ML-r²SCAN gives Ca2Mg2Zn15 (R-3m, rhombohedral) a smallest principal plasma frequency of 4.77 eV.